Properties predicted by machine learning for possibly hypothetical materials.

ML-DD-r2SCANH with spin-orbit coupling run on orthorhombic Cs2K4ZnS4 (Pmn21) finished: estimated E_gap = 4.36 eV
ML-r2SCAN with HSE06's shift run on a-Si-W-Mg-O-N (cation ratio Si:W:Mg = 75:17:8, N/(N+O) = 0.42) (remark: a learned potential made the glass; this method failed a lab check) finished: estimated Tauc band gap = 3.77 eV
ML-r2SCAN+rVV10 run on a-Ge-Si-Y-O-N (cation ratio Ge:Si:Y = 48:37:15, N/(N+O) = 0.3) (remark: a learned potential made the glass) finished: modulus of elasticity = 99 GPa
ML-r2SCAN+rVV10 with HSE06 band edges run on Pbcn W2C(101) on R-3m Ge4As2Te7(0001) (remark: this method failed a lab check) finished: n-type SBH = 0.14 eV
ML-hybrid DFT (HSE06) run on a-Si–Sb–Se (13 at.% Si, 22 at.% Sb and 65 at.% Se) (remark: a learned potential made the glass) finished: estimated bandgap energy with band tails omitted = 2.24 eV
ML-DFT (r2SCAN) run on orthorhombic InPu2F8 (Immm) finished: estimated E_gap = 0.00 eV
ML-DFT (r2SCAN) run on tetragonal Sr9Li14Np2Ge3O27 (I4/mcm) finished: shear modulus = 54 GPa
ML-r2SCAN+rVV10 run on Fm-3m Pd(111) on Fm-3m TbN(100) (remark: this method failed a lab check) finished: separation work = 2.29 J/m²
ML-DD-RSH-CAM run on monoclinic Ce4Li2O9 (P21/c), point defect Ce_i (remark: further charges may be stable) finished: (+1/0) level relative to the valence band maximum = 4.42 eV
an ML model of the study of adsorption in HSE06+D4 (starting from r2SCAN's structures) run on orthorhombic Rh6Pd5Al(110) slab (Cmmm) finished: E_ads(H) from HSE06+D4 = -0.82 eV
ML-DFT (r2SCAN) run on HfO2–Al3Be interface (remark: a learned potential made the glass; this method failed a lab check) finished: Φm,eff = 3.48 eV
ML-DFT (r2SCAN) run on SrSc2Se4 (Pnma) (remark: without LO-TO splitting) finished: highest optical phonon frequency at Γ = 294 cm-1
ML-r2SCAN+rVV10 with HSE06 band edges run on MgCdSn2Sb4 (I-4), Sc on Mg's site, in the growth that favours it most (remark: further charges may be stable) finished: ΔHf (EF = E_VBM + Eg/2) = 1.22 eV
ML-r2SCAN+rVV10 run on a-Al–Te–S (17 at.% Al, 14 at.% Te and 69 at.% S) (remark: a learned potential made the glass) finished: modulus of elasticity = 19.8 GPa
ML-DFT (r2SCAN) run on a-Ag–S (34 at.% Ag and 66 at.% S) (remark: a learned potential made the glass) finished: zero-frequency dielectric constant = 16.3
ML-DFT (r2SCAN) run on tetragonal NbCo2Ir(100) slab (P4/mmm) finished: vacuum work function = 4.40 eV
ML-r2SCAN+rVV10 with HSE06 band edges run on P63/mmc Ru(10-10)/R-3m Ge4As2Te7(0001) interface (remark: this method failed a lab check) finished: n-type SBH = 0.14 eV
ML-PBEsol + SOC run on Sr3GdAl8 (R3m) finished: electron-phonon resistivity at 300 K = 32.4 micro-ohm cm
ML-DD-RSH-CAM run on monoclinic BaCa5Te6 (C2/m), point defect Eu_Ca (remark: further charges may be stable) finished: (+1/0) level relative to the valence band maximum = 0.47 eV
ML-DFT (r2SCAN) run on monoclinic La9Gd9Ir5Rh5O10 (C2/m) finished: formation enthalpy = -2.07 eV per atom
ML-r2SCAN+rVV10 run on La(111) on NbSi2(0001) (C40 structure) (remark: this method failed a lab check) finished: ideal work of separation (W_sep) = 2.91 J/m²
ML-hybrid DFT (HSE06) run on BaCuI6 (C2/c) finished: estimated E_gap = 0.48 eV
ML-DFT (r2SCAN) run on orthorhombic Ta4NiP (Pmc21) finished: bulk modulus B = 238 GPa
ML-r2SCAN+rVV10 run on amorphous Ba81Mo13Pb6 oxide (remark: a learned potential made the glass) finished: E_form = -2.75 eV per atom